Surrogate-model predictions

We ran ML-estimated r2SCAN+rVV10 on Fm-3m Pd(100) on Fd-3m YIr2(111) and found that its W_sep is 4.23 J/m^2.

We ran ML-estimated r2SCAN+rVV10 on NaNO3(0001) covered by Ni3C(01-12) (remark: this method failed a lab check: work of separation) and found that its W_sep is 0.72 J/m^2.

When Cmme Pb2OClF(010) on Fm-3m LiCl(100) is calculated with ML-estimated r2SCAN+rVV10, the W_sep is 0.2 J/m^2.

When RuAs2(010) covered by Ti2O(01-11) is calculated with ML-estimated r2SCAN+rVV10 (remark: this method failed a lab check: work of separation), the W_sep is 2.93 J/m^2.

When Ti2O(0001) covered by LaGa2(10-11) is calculated with ML-estimated r2SCAN+rVV10, the W_sep is 2.87 J/m^2.

When RbSmSe2(10-14) covered by Bi2Se3O10(11-1) is calculated with ML-estimated r2SCAN+rVV10, the W_sep is 0.74 J/m^2.

When I-4 ZnIn2Se4(100) on P-4m2 InGaP2(100) [zincblende (110)] is calculated with ML-estimated r2SCAN+rVV10, the W_sep is 0.66 J/m^2.

When Mg2Sn(110) covered by Ti3InN(110) is calculated with ML-estimated r2SCAN+rVV10 (remark: this method failed a lab check: work of separation), the W_sep is 2.28 J/m^2.

When MnAl(201) covered by Cu15Si4(110) is calculated with ML-estimated r2SCAN+rVV10, the W_sep is 3.34 J/m^2.

We ran ML-estimated r2SCAN+rVV10 on Tl(0001) covered by Ag(100) and found that its W_sep is 1.51 J/m^2.

We ran ML-estimated r2SCAN+rVV10 on GdScO3(001) covered by Zr(0001) (remark: this method failed a lab check: work of separation) and found that its W_sep is 2.49 J/m^2.

When P-6m2 MoC(10-10) on Cmcm CaTi2O4(010) is calculated with ML-estimated r2SCAN+rVV10, the W_sep is 2.68 J/m^2.

We ran ML-estimated r2SCAN+rVV10 on Cmcm TiSi2(001) on I4/mmm Sr4P2O(001) (remark: this method failed a lab check: work of separation) and found that its W_sep is 0.94 J/m^2.

When Co(0001) on SrSnO3(001) (orthorhombic perovskite structure) is calculated with ML-estimated r2SCAN+rVV10 (remark: this method failed a lab check: a work of adhesion's change between two substrates), the W_sep is 2.16 J/m^2.

When AuZn(100) covered by TaN(11-20) (P-62m) is calculated with ML-estimated r2SCAN+rVV10, the W_sep is 2.01 J/m^2.

We ran ML-estimated r2SCAN+rVV10 on P21/c Pt5Se4(001) on Pbam Bi2Al4O9(010) (remark: this method failed a lab check: work of separation) and found that its W_sep is 0.29 J/m^2.

We ran ML-estimated r2SCAN+rVV10 on Pm-3m ThTe(100) on Fd-3m LuRh2(110) and found that its W_sep is 4.76 J/m^2.

We ran ML-estimated r2SCAN+rVV10 on P63/mmc C(0001) on Pm-3m TmTl(111) and found that its W_sep is 1.06 J/m^2.

When Ti(10-10) covered by TiB(001) is calculated with ML-estimated r2SCAN+rVV10, the W_sep is 5.72 J/m^2.

We ran ML-estimated r2SCAN+rVV10 on InBr(010) covered by Ir3Ge7(100) (remark: this method failed a lab check: work of separation) and found that its W_sep is 0.77 J/m^2.

We ran ML-estimated r2SCAN+rVV10 on Zr3Al3C5(0001) covered by LaRh(010) and found that its W_sep is 2.1 J/m^2.

We ran ML-estimated r2SCAN+rVV10 on Cu3AsS4(010) covered by GeSb2Te4(0001) and found that its W_sep is 0.32 J/m^2.

We ran ML-estimated r2SCAN+rVV10 on Ba5Nb4O15(0001) covered by Ti2O(0001) (remark: this method failed a lab check: work of separation) and found that its W_sep is 2.28 J/m^2.

When I4/mcm CuAl2(101) on Fd-3m Ge(100) is calculated with ML-estimated r2SCAN+rVV10 (remark: this method failed a lab check: work of separation), the W_sep is 1.73 J/m^2.